1. Ga₀.₃₁₂₅In₀.₆₈₇₅As–In₀.₆₂₅Ga₀.₃₇₅As₀.₅P₀.₅ heterointerface on GaAs(001): ML-HSE06+SOC (remark: this method failed a lab check) conduction band offset E_c(In₀.₆₂₅Ga₀.₃₇₅As₀.₅P₀.₅) − E_c(In₀.₆₈₇₅Ga₀.₃₁₂₅As) 0.3 eV
2. amorphous AlHfZrOxNy (Al:Hf:Zr = 62:25:13, O:N = 63:37): ML-r2SCAN+rVV10 (remark: a learned potential made the glass) mass density 5.5 g/cm³
3. Rb3Sb (Fm-3m): an ML model of an optimally tuned hybrid with spin-orbit coupling predicted VBM–CBM gap 1.6 eV
4. BaRaAl₂B₂Se₈ (P1): ML-r2SCAN+rVV10, without spin-orbit coupling, averaged at 300 K, over all directions ⟨m_h*⟩ 1.6 m₀
5. GaHo₂V₃O₁₂ (C2/m): ML-r2SCAN+U (remark: without LO-TO splitting) highest phonon wavenumber at q = 0 (without LO–TO splitting) 958 cm^-1
6. Bi2SF4 (P-4m2), (113) surface: ML-r2SCAN+rVV10 surface formation energy 0.5 J m⁻²
7. TlCu₂ScNi₂S₆ (P6₃/m): ML-hybrid DFT (HSE06) (remark: without LO-TO splitting) highest phonon wavenumber at q = 0 (without LO–TO splitting) 388 cm^-1
8. 1L BiOI contacted by graphite: ML-r2SCAN+rVV10 unrelaxed separation energy per unit area 0.3 J m⁻²